Machine-learning estimates, not calculations

TiO2(101) (I41/amd)/hexagonal K3P(10-10) by estimated r2SCAN+rVV10 -> work of separation 0.69 J m⁻²
cubic TmAu(111)/hexagonal Na3As(0001) by estimated r2SCAN+rVV10 (remark: this method failed a lab check: work of separation) -> work of separation 1.33 J m⁻²
tetragonal Nb3B2(100)/orthorhombic CrB(010) by estimated r2SCAN+rVV10 -> work of separation 5.39 J m⁻²
orthorhombic Hf3AlN(001)/L12 HfIr3(100) by estimated r2SCAN+rVV10 -> work of separation 5.96 J m⁻²
cubic SrTl(111)/B20 PdGa(100) by estimated r2SCAN+rVV10 -> work of separation 1.74 J m⁻²
hexagonal Nb2GaC(0001)/fcc Rh(100) by estimated r2SCAN+rVV10 -> work of separation 6.28 J m⁻²
cubic CsF(100)/tetragonal Ca4As2O(101) by estimated r2SCAN+rVV10 -> work of separation 0.83 J m⁻²
Ba(110) bonded to Mo-terminated Mo3Si(001) (A15 type) by estimated r2SCAN+rVV10 (remark: this method has passed no lab check, and failed one on pairs that react) -> work of separation 1.95 J m⁻²
CdSb-type ZnAs(010)/perovskite YScO3(001) by estimated r2SCAN+rVV10 -> work of separation 1.07 J m⁻²
body-centered tetragonal In(001)/AlB2-type YSi2(10-11) by estimated r2SCAN+rVV10 -> work of separation 1.09 J m⁻²
Ir(111) bonded to Ta-terminated TaN(0001) (tungsten carbide structure) by estimated r2SCAN+rVV10 (remark: this method has passed no lab check, and failed one on pairs that react) -> work of separation 6.52 J m⁻²
orthorhombic Ta5B6(111)/hexagonal NbSe2(0001) by estimated r2SCAN+rVV10 -> work of separation 1.65 J m⁻²
tetragonal NbPd3(112)/hexagonal Re(10-11) by estimated r2SCAN+rVV10 -> work of separation 5.12 J m⁻²
tetragonal Sn(101)/cubic Ge(110) by estimated r2SCAN+rVV10 (remark: this method failed a lab check: work of separation) -> work of separation 1.47 J m⁻²
fcc Ag(111)/tetragonal TeO2(110) by estimated r2SCAN+rVV10 (remark: this method failed a lab check: work of separation) -> work of separation 0.58 J m⁻²
orthorhombic YGe3(010)/cubic MgPd(111) by estimated r2SCAN+rVV10 -> work of separation 2.92 J m⁻²
I4/mcm Ta5Si3(110) on Im-3m Li(100) by estimated r2SCAN+rVV10 -> work of separation 2.38 J m⁻²
hexagonal Nd(0001)/hexagonal Hf5Ge3(10-11) by estimated r2SCAN+rVV10 -> work of separation 2.54 J m⁻²
Ca(001) bonded to KMgF3(110) (cubic perovskite type) by estimated r2SCAN+rVV10 (remark: this method failed a lab check: a work of adhesion's change between two substrates) -> work of separation 0.62 J m⁻²
fcc Cu(110)/orthorhombic Y3Ge5(010) by estimated r2SCAN+rVV10 -> work of separation 2.22 J m⁻²
hexagonal Ru2B3(10-12)/tetragonal FePd(001) by estimated r2SCAN+rVV10 -> work of separation 5.03 J m⁻²
P-6m2 MoC(10-10) on R-3m Bi2Te2Se(0001) by estimated r2SCAN+rVV10 (remark: this method failed a lab check: work of separation) -> work of separation 0.49 J m⁻²
bcc Na(100)/tetragonal WB(001) by estimated r2SCAN+rVV10 -> work of separation 1.39 J m⁻²
δ-Ni2Si(100)/hexagonal LaGa2(0001) by estimated r2SCAN+rVV10 -> work of separation 3.08 J m⁻²